CsPbVSe4 [Pnma, no. 62] by ML-r2SCAN+rVV10 shifted to the HSE06 gap → predicted optical absorption onset relative to E_g 0.132 eV
FeUF6 [I4/mmm, no. 139] by ML-r2SCAN+U shifted to the HSE06 gap → predicted optical absorption onset relative to E_g 0.869 eV
As2CNO2F12 [P-1] by ML-r2SCAN+rVV10 shifted to the HSE06 gap → predicted optical absorption onset relative to E_g 0.064 eV
Ga2Sn2O7 [I4/m] by ML-r2SCAN shifted to the HSE06 gap → predicted optical absorption onset relative to E_g 0.341 eV
Mn14O15 [P-1, no. 2] by ML-r2SCAN+U shifted to the HSE06 gap → predicted optical absorption onset relative to E_g 0.164 eV
Cs4NaCu2AgF12 [P-1, no. 2] by ML-r2SCAN shifted to the HSE06 gap → predicted optical absorption onset relative to E_g 0.029 eV
La2Dy2Si2MoO7 [I-4m2, no. 119] by ML-r2SCAN shifted to the HSE06 gap (remark: 4f levels left out) → predicted optical absorption onset relative to E_g 0.343 eV
GaSi4S2H4Cl3 [Pc, no. 7] by ML-r2SCAN+rVV10 shifted to the HSE06 gap → predicted optical absorption onset relative to E_g 0.195 eV
Cs2KNb3Ge2O13 [P-62m, no. 189] by ML-r2SCAN shifted to the HSE06 gap → predicted optical absorption onset relative to E_g 0.292 eV
Li3CuAt4 [I-42m, no. 121] by ML-r2SCAN+rVV10 shifted to the HSE06 gap → predicted optical absorption onset relative to E_g 0.032 eV
Ba5V3O12F [I4/mcm, no. 140] by ML-r2SCAN shifted to the HSE06 gap → predicted optical absorption onset relative to E_g 0.059 eV
Sc2ZnO4 [Pnma] by ML-r2SCAN shifted to the HSE06 gap → predicted optical absorption onset relative to E_g 0.254 eV